Estimates for ideal, clean interfaces

## Pa-3 PdAs2(110) on Pm-3n Nb3Au(110)
estimated r2SCAN+rVV10 results
work of separation: 3.5 J/m²

## P6/mmm CoSn(0001) on P63/mmc InSe(0001)
estimated r2SCAN+rVV10 results
remark: this method failed a lab check: work of separation
work of separation: 1 J/m²

## C2/m Ga4GeO8(001) on F-43m AlSb(110)
estimated r2SCAN+rVV10 results
work of separation: 1.9 J/m²

## P63/mmc ZrNi3(10-10) on I41/a CaWO4(101)
estimated r2SCAN+rVV10 results
remark: this method failed a lab check: work of separation
work of separation: 1.2 J/m²

## Pnma CaTiO3(001) on F-43m InAs(110)
estimated r2SCAN+rVV10 results
work of separation: 0.5 J/m²

## Sc(0001) on NbC(110) (rock salt structure)
estimated r2SCAN+rVV10 results
remark: this method has passed no lab check, and failed one on pairs that react
work of separation: 4.7 J/m²

## Cmcm SrSn(001) on Fm-3m Al(100)
estimated r2SCAN+rVV10 results
work of separation: 1.1 J/m²

## Fm-3m Ag(110) on I4/mmm Sr3Ti2O7(001)
estimated r2SCAN+rVV10 results
remark: this method failed a lab check: work of separation
work of separation: 0.8 J/m²

## P3221 SiO2(10-11) on Pnma SrZrO3(001)
estimated r2SCAN+rVV10 results
work of separation: 2.4 J/m²

## P21/m Pt6Si5(001) on P63/mmc Ru(0001)
estimated r2SCAN+rVV10 results
work of separation: 4.5 J/m²

## Fd-3m YNi2(110) on Pm-3m ZrIr3(100)
estimated r2SCAN+rVV10 results
work of separation: 4.9 J/m²

## I41/amd Mo2N(100) on Pm-3m ScAl3(100)
estimated r2SCAN+rVV10 results
work of separation: 3.8 J/m²

## P42/mnm CrO2(100) on Fm-3m VN(100)
estimated r2SCAN+rVV10 results
work of separation: 2.4 J/m²

## Fm-3m Al(110) on Fm-3m Li2Te(111)
estimated r2SCAN+rVV10 results
remark: this method failed a lab check: work of separation
work of separation: 0.5 J/m²

## Cmcm Nb2B3(010) on I4/mcm V5Si3(101)
estimated r2SCAN+rVV10 results
work of separation: 4.3 J/m²

## Pnma Nb2C(201) on Pnnm CuSe2(010)
estimated r2SCAN+rVV10 results
work of separation: 3.2 J/m²